* Al3Mo on amorphous ZrO2: ML-r²SCAN (remark: a learned potential made the glass; this method failed a lab check) effective work function (EWF) 3.68 eV
* crystalline HfZrN$_{2}$/ZrO$_{2}$ interface: ML-r²SCAN (remark: a learned potential made the glass; this method failed a lab check) effective work function (EWF) 3.63 eV
* AlCu/HfO$_{2}$ interface: ML-r²SCAN (remark: a learned potential made the glass; this method failed a lab check) effective work function (EWF) 3.57 eV
* crystalline MoScC$_{2}$/Al$_{2}$O$_{3}$ interface: ML-r²SCAN (remark: a learned potential made the glass; this method failed a lab check) effective work function (EWF) 4.00 eV
* crystalline Nb$_{3}$WC$_{4}$/ZrO$_{2}$ interface: ML-r²SCAN (remark: a learned potential made the glass; this method failed a lab check) effective work function (EWF) 4.05 eV
* largely disordered OsIr/Al$_{2}$O$_{3}$ interface: ML-r²SCAN (remark: a learned potential made the glass; this method failed a lab check) effective work function (EWF) 5.07 eV
* Sn$_{3}$Cr/Al$_{2}$O$_{3}$ interface: ML-r²SCAN (remark: a learned potential made the glass; this method failed a lab check) effective work function (EWF) 4.25 eV
* crystalline CuWN$_{2}$/ZrO$_{2}$ interface, with 7 O/nm² at the interface: ML-r²SCAN (remark: a learned potential made the glass; this method failed a lab check) effective work function (EWF) 5.17 eV
* crystalline MoC/Al$_{2}$O$_{3}$ interface, with 4.5 O/nm² at the interface: ML-r²SCAN (remark: a learned potential made the glass; this method failed a lab check) effective work function (EWF) 4.53 eV
* Ni$_{3}$Mo/ZrO$_{2}$ interface, with 2 O/nm² at the interface: ML-r²SCAN (remark: a learned potential made the glass; this method failed a lab check) effective work function (EWF) 4.47 eV
* Co$_{3}$Ti/Al$_{2}$O$_{3}$ interface, with 4.5 O/nm² at the interface: ML-r²SCAN (remark: a learned potential made the glass; this method failed a lab check) effective work function (EWF) 4.64 eV
* CrHf on amorphous Al2O3 with 2 O/nm² between them: ML-r²SCAN (remark: a learned potential made the glass; this method failed a lab check) effective work function (EWF) 3.62 eV